Li(Mg) in SrMgSbF (P4/nmm, no. 129) (Δμ at the growth limit of lowest defect ΔH_f) was studied in ML-r2SCAN with HSE06 band edges (remark: further charges may be stable), where its formation energy at the VBM for charge state -1 equals 0.78 eV.